Machine-learning estimates, not calculations

Crystal  Theory  Remark  Work of separation [J/m²]
cubic Pd<sub>3</sub>Sn (111) deposited on cubic LaCd (111)  surrogate r2SCAN+rVV10  -  2.6
hexagonal NbAu<sub>2</sub> (10-11) deposited on hexagonal barium nickelate (11-20)  surrogate r2SCAN+rVV10  this method failed a lab check: work of separation  2.36
tungsten (110) [Im-3m] deposited on monoclinic Ti<sub>8</sub>Se<sub>3</sub> (001)  surrogate r2SCAN+rVV10  -  3.94
trigonal germanium dioxide (10-10) deposited on cubic boron nitride (110)  surrogate r2SCAN+rVV10  -  1.58
Cu<sub>3</sub>Au (111) deposited on zirconium silicate (101)  surrogate r2SCAN+rVV10  this method failed a lab check: a work of adhesion's change between two substrates  1.05
cubic NbIr<sub>3</sub> (100) deposited on cubic TiW (100) [bcc (100)]  surrogate r2SCAN+rVV10  -  5.44
Pb(111) on Al-ended Ti3AlC2(0001) (312 MAX structure)  surrogate r2SCAN+rVV10  this method has passed no lab check, and failed one on pairs that react  1.32
cubic gadolinium titanate (110) deposited on cubic rubidium iodide (110)  surrogate r2SCAN+rVV10  -  0.51
hexagonal magnesium diboride (10-11) deposited on hexagonal tungsten diselenide (0001)  surrogate r2SCAN+rVV10  this method failed a lab check: work of separation  0.58
CuAu(101) on MoSi2(001) (molybdenum disilicide structure)  surrogate r2SCAN+rVV10  this method has passed no lab check, and failed one on pairs that react  2.8
lead (001) deposited on magnesium fluoride (110)  surrogate r2SCAN+rVV10  this method failed a lab check: a work of adhesion's change between two substrates  0.32
hexagonal rhenium (10-11) deposited on cubic strontium chloride (110)  surrogate r2SCAN+rVV10  this method failed a lab check: work of separation  0.78
hexagonal vanadium aluminum carbide (0001) deposited on cubic potassium hexachloropalladate(IV) (111)  surrogate r2SCAN+rVV10  this method failed a lab check: work of separation  2.45
orthorhombic chrome carbide (001) deposited on orthorhombic strontium bismuth tantalate (100)  surrogate r2SCAN+rVV10  this method failed a lab check: work of separation  2.94
orthorhombic Zr<sub>3</sub>AlN (001) deposited on trigonal MgAl<sub>2</sub>C<sub>2</sub> (0001)  surrogate r2SCAN+rVV10  this method failed a lab check: work of separation  2.3
tantalum nitride (10-11) [P-6m2] deposited on orthorhombic thallium fluoride (001)  surrogate r2SCAN+rVV10  this method failed a lab check: work of separation  2.01
I4/mcm Ta2Si(211) on P-6m2 WN(10-10)  surrogate r2SCAN+rVV10  -  3.1
cubic LaNi<sub>2</sub> (111) deposited on cubic Cu<sub>3</sub>Au (111)  surrogate r2SCAN+rVV10  -  2.78
antimony (0001) deposited on ditungsten carbide (101)  surrogate r2SCAN+rVV10  this method has passed no lab check, and failed one on pairs that react  1.76
cubic YbIn (111) deposited on cubic magnesium silicide (111)  surrogate r2SCAN+rVV10  this method failed a lab check: work of separation  1.3
monoclinic tantalum diantimonide (20-1) deposited on cubic niobium (100)  surrogate r2SCAN+rVV10  -  2.79
orthorhombic copper monotelluride (001) deposited on cubic niobium (111)  surrogate r2SCAN+rVV10  -  2.48
hexagonal titanium (10-11) deposited on orthorhombic Pd<sub>3</sub>Te<sub>2</sub> (010)  surrogate r2SCAN+rVV10  -  3.71
orthorhombic Ir<sub>2</sub>Si (010) deposited on cubic LaMg (100)  surrogate r2SCAN+rVV10  -  3.63
trigonal tantalum hemicarbide (0001) deposited on monoclinic tantalum pentoxide (100)  surrogate r2SCAN+rVV10  this method failed a lab check: work of separation  2.75
cubic ThRh<sub>3</sub> (110) deposited on cubic boron nitride (110)  surrogate r2SCAN+rVV10  this method failed a lab check: work of separation  2.27
monoclinic cobalt monogermanide (001) deposited on tetragonal BaCu<sub>2</sub>O<sub>2</sub> (001)  surrogate r2SCAN+rVV10  this method failed a lab check: work of separation  2.23
orthorhombic Hf<sub>3</sub>AlN (001) deposited on hexagonal SrCuAs (11-20)  surrogate r2SCAN+rVV10  this method failed a lab check: work of separation  1.95
tetragonal yttrium disilicide (103) deposited on cubic aluminum phosphide (110)  surrogate r2SCAN+rVV10  this method failed a lab check: work of separation  0.95
rhombohedral calcium cyanamide (01-12) deposited on trigonal SrMg<sub>2</sub>N<sub>2</sub> (0001)  surrogate r2SCAN+rVV10  -  0.76
La(001) on Mo2N(100) (anti-anatase structure)  surrogate r2SCAN+rVV10  this method has passed no lab check, and failed one on pairs that react  2.34
tetragonal iron platinum (100) deposited on hexagonal ruthenium (0001)  surrogate r2SCAN+rVV10  -  4.55